Surrogate-model predictions for real and hypothetical materials.

K3Ca2EuSb2As (space group Amm2)
functional: ML-r2SCAN+rVV10
conduction-band effective mass: 0.4 m₀

P2/c YTaO<sub>4</sub> (010) on top of F-43m CdSe (110)
functional: ML-r2SCAN+rVV10 with HSE06 band edges
VBO (YTaO<sub>4</sub> − CdSe): -2.5 eV